Estimated by a model fitted to DFT

1. o-HfO2 (Pca21), P_O-Y_Hf pair: surrogate HSE06 reaction energy gain for P_O(+3) + Y_Hf(-1) → P_O–Y_Hf(+2) 0.73 eV
2. 4H-silicon carbide (P6_3mc, hexagonal), vanadium-on-Si substitution next to a Mn-on-Si substitution: surrogate HSE06 binding energy (positive if they attract) (Mn_Si(-1) + vanadium_Si(-1) → Mn_Si–vanadium_Si(-2)) -0.23 eV